Estimated by a model fitted to DFT

NiSi(111) covered by Ce(001) was studied in surrogate r2SCAN+rVV10 (remark: this method has passed no lab check, and failed one on pairs that react), where its W_sep equals 3.24 J/m2. a cubic NiMnSb(100)/tetragonal TaTe₄(100) stack was studied in surrogate r2SCAN+rVV10, where its W_sep equals 1.47 J/m2. Within surrogate r2SCAN+rVV10, a hexagonal NiSb(10-11)/tetragonal PbTiO₃(100) stack (remark: this method failed a lab check: work of separation) is found to have a W_sep of 1.48 J/m2. a cubic Cu₃Au(111)/cubic SiC₂N₄(111) stack was studied in surrogate r2SCAN+rVV10 (remark: this method failed a lab check: work of separation), where its W_sep equals 1.18 J/m2. Within surrogate r2SCAN+rVV10, Ta₂Si(101) covered by TiAl(101) (remark: this method has passed no lab check, and failed one on pairs that react) is found to have a W_sep of 3.71 J/m2. Within surrogate r2SCAN+rVV10, a NaTl-type LiGa(110)/chalcopyrite AgGaTe₂(101) stack (remark: this method failed a lab check: work of separation) is found to have a W_sep of 1.11 J/m2. Within surrogate r2SCAN+rVV10, an α-Ta(110)/orthorhombic SrH₂(100) stack (remark: this method failed a lab check: work of separation) is found to have a W_sep of 1.8 J/m2. a bcc Cs(110)/β-Mg₂V₂O₇(001) stack was studied in surrogate r2SCAN+rVV10 (remark: this method failed a lab check: work of separation), where its W_sep equals 0.88 J/m2. Within surrogate r2SCAN+rVV10, an α-Al(100)/monoclinic CuAl(10-1) stack is found to have a W_sep of 2.15 J/m2. Within surrogate r2SCAN+rVV10, an orthorhombic CaZrO₃(001)/tetragonal AgInS₂(110) stack is found to have a W_sep of 1.17 J/m2. Within surrogate r2SCAN+rVV10, I4/mcm Zr2Ni(110) on Pm-3m Fe4N(111) is found to have a W_sep of 4.69 J/m2. Within surrogate r2SCAN+rVV10, Pnma Ni3B(010) on Pm-3m BaZrO3(100) (remark: this method failed a lab check: work of separation) is found to have a W_sep of 2.29 J/m2. a tetragonal Ti₂N(110)/cubic PmPo(100) stack was studied in surrogate r2SCAN+rVV10, where its W_sep equals 2.15 J/m2. Within surrogate r2SCAN+rVV10, a hexagonal Zn(0001)/rhombohedral NaRhO₂(0001) stack (remark: this method failed a lab check: work of separation) is found to have a W_sep of 0.74 J/m2. a face-centered cubic Ag(111)/layered antiperovskite Na₄OI₂(001) stack was studied in surrogate r2SCAN+rVV10 (remark: this method failed a lab check: work of separation), where its W_sep equals 0.38 J/m2. a L10 NbIr(100)/cubic Laves phase HfMo₂(100) stack was studied in surrogate r2SCAN+rVV10, where its W_sep equals 5.63 J/m2.